Machine-learning estimates, not calculations

theta-Al₂O₃, complex of a tantalum-for-aluminum substitution and fluorine in an interstitial position (Ta(Al)–Fᵢ)
functional: ML-estimated HSE
binding energy Eb (Ta(Al)•• + Fᵢ× → (Ta(Al)-Fᵢ)••, positive = bound): 0.24 eV

Ga1 N1, complex of beryllium in an interstitial position and lithium in an interstitial position (Beᵢ–Liᵢ)
functional: surrogate HSE
remark: shallow levels aren't counted
(+3/+1) defect level above the top of the valence band: 2.88 eV

monoclinic HfO₂ in P2₁/c, complex of a potassium-for-hafnium substitution and an yttrium-for-hafnium substitution (KHf–YHf)
functional: ML-HSE
remark: shallow levels aren't counted
(-2/-4) defect level below the bottom of the conduction band: 3.54 eV

c-In₂O₃, complex of a sulfur-for-oxygen substitution and a sulfur-for-oxygen substitution (SO–SO)
functional: surrogate HSE
binding energy Eb (S(O)× + S(O)•• → (S(O)-S(O))••, positive = bound): 1.04 eV

4H-SiC, complex of a cobalt-for-carbon substitution and antisite silicon on the carbon sublattice (CoC–SiC)
functional: ML-estimated HSE
binding energy Eb (neutral pair from neutral constituents, positive = bound): 0.36 eV

Ga1 In1 O4 Zn1 in P2/m, complex of a beryllium-for-indium substitution and an antimony-for-indium substitution (BeIn–SbIn), ordered alloy structure
functional: ML-HSE
binding energy Eb (n-type limit, EF = Ec, positive = bound): 0.82 eV

Ga1 Sb1, complex of a bromine-for-antimony substitution and a tellurium-for-antimony substitution (BrSb–TeSb)
functional: surrogate HSE
remark: shallow levels aren't counted
(+1/-1) defect level above the top of the valence band: 0.76 eV

wurtzite ZnO in P63mc, P on O's site next to Ti on Zn's site
functional: estimated HSE
binding energy Eb (P(O)× + Ti(Zn)•• → (P(O)-Ti(Zn))••, positive = bound): 0.36 eV

beta-Si₃N₄ in P6₃/m, complex of a lithium-for-silicon substitution and a nitrogen vacancy defect (LiSi–VN)
functional: ML-HSE
remark: shallow levels aren't counted
(0/-2) defect level above the top of the valence band: 1.83 eV

CaF2 in Fm-3m, Zn on Ca's site next to interstitial Be
functional: ML-HSE
binding energy Eb (Zn(Ca)• + Beᵢ•• → (Zn(Ca)-Beᵢ)•••, positive = bound): -0.21 eV

Cu2 O1 in Pn3̄m, complex of a fluorine-for-oxygen substitution and a nitrogen-for-oxygen substitution (FO–NO)
functional: ML-HSE
binding energy Eb (neutral pair from neutral constituents, positive = bound): 0.81 eV

zircon-type ZrSiO₄ in I4₁/amd, migration of the tellurium interstitial, net charge 0
functional: ML-r²SCAN
migration barrier: 0.29 eV

cubic Y₂O₃ in Ia3̄, complex of a beryllium-for-yttrium substitution and a sodium-for-yttrium substitution (BeY–NaY)
functional: surrogate HSE
binding energy Eb (Be(Y)× + Na(Y)′′ → (Be(Y)-Na(Y))′′, positive = bound): 0.45 eV

C in Fd-3m, Mg on C's site next to interstitial Cu
functional: ML-estimated HSE
binding energy Eb (Mg(C)′′ + Cuᵢ• → (Mg(C)-Cuᵢ)′, positive = bound): 3.99 eV

Si, complex of hydrogen in an interstitial position and manganese in an interstitial position (Hᵢ–Mnᵢ)
functional: surrogate HSE
remark: shallow levels aren't counted
(+1/0) defect level above the top of the valence band: 0.67 eV

GeO2 in P42/mnm, Pd migration by the interstitial mechanism, rutile, charge 0
functional: ML-estimated r²SCAN
migration barrier: 0.39 eV

GaP in F-43m, N migration by the vacancy mechanism, zinc-blende, on P's site, paired with a vacancy of P, charge +1
functional: ML-r²SCAN
migration barrier: 2.75 eV

alpha-quartz SiO2 in P3221, Al on Si's site next to interstitial Li
functional: ML-estimated HSE
remark: shallow levels aren't counted
(+1/0) defect level above the top of the valence band: 0.31 eV

bixbyite Sc₂O₃ in Ia3̄, migration of the tantalum interstitial, doubly positive
functional: ML-HSE
migration barrier: 2.49 eV

h-BN, complex of a lithium-for-boron substitution and a magnesium-for-boron substitution (LiB–MgB)
functional: ML-estimated HSE
remark: shallow levels aren't counted
(-2/-3) defect level above the top of the valence band: 4.5 eV

beta-Ga₂O₃, complex of an arsenic-for-gallium substitution and an arsenic-for-gallium substitution (AsGa–AsGa)
functional: ML-predicted HSE
binding energy Eb (As(Ga)× + As(Ga)•• → (As(Ga)-As(Ga))••, positive = bound): 0.37 eV

ordered zinc-blende SiGe in F4̄3m, migration of the palladium interstitial, doubly positive
functional: ML-estimated r²SCAN
migration barrier: 0.6 eV

baddeleyite (ZrO₂), complex of an indium-for-zirconium substitution and a tellurium-for-oxygen substitution (InZr–TeO)
functional: ML-predicted HSE
binding energy Eb (n-type limit, EF = Ec, positive = bound): 0.56 eV

Ag, diffusion of the Bi(Ag)-Vac(Ag) complex
functional: ML-predicted r²SCAN
migration barrier: 0.78 eV